Q: What does ML-r²SCAN give for a stack with a mixed oxide of niobium (50%) and thorium (50%) between amorphous SiO2 and amorphous HfO2 (remark: a learned potential made the glass; this method failed a lab check; the HfO2 is largely crystalline)?
A: The threshold voltage shift is -0.220 V.